# Predictions of a model fitted to DFT for real and hypothetical materials (not first-principles results)

## Cs7S10 (space group R32)
ML-r²SCAN+rVV10, quasi-harmonic to first order results
average linear CTE at room temperature (r2SCAN): 29.2 ×10⁻⁶ K⁻¹

## tetragonal InGaAs2(001) [zincblende (100)]/cubic MgS(100) junction, fit 2
ML-r²SCAN+rVV10 with HSE06 band edges results
valence band offset Ev(film) − Ev(substrate): 2.04 eV

## a-Al2O3-HfO2-TiO2 (30.4 mol% HfO2 and 9.6 mol% TiO2, balance Al2O3)
an ML model of a learned potential results
density ρ: 3.93 g/cm^3

## monolayer WS2 on PtTe2
ML-r²SCAN+rVV10 results
ideal work of separation (unrelaxed): 0.27 J/m2

## Ca3Te2S (space group P-3m1)
ML-r²SCAN+rVV10 results
CBM effective mass: 0.39 mₑ

## a-Sc2O3-ZrO2-SiO2 (39.9 mol% Sc2O3 and 18.2 mol% SiO2, balance ZrO2)
ML-DFT-r2SCAN results
remark: a learned potential made the glass
ε(0): 18.7

## C10H20O4 (space group P-1)
ML-DFT-HSE06 results
predicted energy gap: 7.18 eV

## C5H11MnFO6 (space group Cc)
ML-r²SCAN+U+rVV10 results
bulk modulus K: 22.8 GPa

## Zn11SnTe8Se4 (space group P1)
ML-r²SCAN+rVV10 results
CBM effective mass: 0.267 mₑ

## a-Hf0.5Ti0.5O1.45P0.36–4H-SiC interface
ML-r²SCAN with hybrid band edges results
remark: a learned potential made the glass; this method failed a lab check
conduction band offset Ec(insulator) − Ec(semiconductor): -0.13 eV

## KBiSe2 (space group R-3m)
ML-DFT-r2SCAN results
directionally averaged lattice thermal conductivity κl at room temperature for a monoisotopic composition (Peierls–Boltzmann equation, r2SCAN): 1.54 W/mK

## CaBiO(BO3) (space group P21/c)
ML-DFT-r2SCAN results
remark: without LO-TO splitting
top zone-centre optical mode: 1330 cm^-1

## amorphous SiO2/HfO2 with an oxide layer of 50% Ra and 50% Yb
ML-DFT-r2SCAN results
remark: a learned potential made the glass; this method failed a lab check; the HfO2 is largely crystalline
ΔVth: -0.773 V

## Sc3Re–a-HfO2 interface
ML-DFT-r2SCAN results
remark: a learned potential made the glass; this method failed a lab check
effective work function (EWF): 3.32 eV

## CaCCoGe2 (space group I-4m2), one carbon and one cobalt atom with their lattice sites swapped, charge: 0
ML-DFT-r2SCAN results
E_f (close antisite pair): 2.99 eV

## Sr2Cr3As2Se2 (space group I4/mmm)
ML-DFT-r2SCAN results
predicted energy gap: 0.00 eV

## orthorhombic KNbO3(010) on cubic Ca3SnO(110), fit 2
ML-r²SCAN+rVV10 results
remark: this method failed a lab check
interfacial work of separation: 1.27 J/m2

## RaSrAuSi3 (space group Fmmm)
ML-DFT-r2SCAN results
bulk modulus K: 62 GPa

## a-Si0.61Al0.22Ta0.17O1.34N0.42
ML-DFT-HSE06 results
remark: a learned potential made the glass
predicted band gap including tail states: 3.75 eV

## TiGa3 on GaN(000-1)
ML-r²SCAN with HSE06 band edges results
remark: this method failed a lab check
electron barrier height: 0.46 eV

## KNb0.75Sb0.25O3–LaGa0.5In0.5O3 heterointerface, pseudomorphic on BaSn0.5Ti0.5O3(001)
an ML model of a dielectric-dependent hybrid + SOC results
remark: this method failed a lab check
valence band offset Ev(first layer) − Ev(second layer): -0.01 eV

## amorphous Co54B26Ta20
ML-DFT-r2SCAN results
remark: a learned potential made the glass
density ρ: 11.05 g/cm^3

## GdIn3O6 (space group Ia-3)
ML-DFT-r2SCAN results
hole mass: 4.0 mₑ

## wurtz-stannite CZSiS, Mg-for-Cu substitution (Mg(Cu))
ML-r²SCAN with HSE06 band edges results
remark: further charges may be stable
donor level (+/0) above Ev: 2.55 eV

## rhombohedral Bi(01-12) on β-W(111)
ML-r²SCAN+rVV10 results
remark: this method failed a lab check
interfacial work of separation: 3.02 J/m2

## a-S66Sn21Te13
ML-r²SCAN+rVV10 results
remark: a learned potential made the glass
Young's modulus of elasticity: 21.0 GPa

## a-Ga0.8Zn0.2O1.4–GaN interface
ML-r²SCAN with hybrid band edges results
remark: a learned potential made the glass; this method failed a lab check
conduction band offset Ec(insulator) − Ec(semiconductor): 0.24 eV

## CoV on amorphous Al2O3
ML-DFT-r2SCAN results
remark: a learned potential made the glass; this method failed a lab check
effective work function (EWF): 4.04 eV

## BaMgCuAs2 (118) (space group I-4m2)
ML-RPBE results
energy of adsorption of OOH (GGA-RPBE): 2.67 eV

## Cs2NaInP2 (space group Ibam), evaluated at temperature T = 300 K
ML-r²SCAN+rVV10 results
isotopically pure lattice thermal conductivity: 1.68 W/mK

## (Nd,Ca)Ox-inserted amorphous SiO2/HfO2 (inserted cations: 75% Nd, 25% Ca)
ML-DFT-r2SCAN results
remark: a learned potential made the glass; this method failed a lab check; the HfO2 is largely crystalline
ΔVth: -0.693 V

## Hf2CaO5 (space group Cmc2_1)
ML-HSEsol results
remark: without LO-TO splitting
top zone-centre optical mode: 792 cm^-1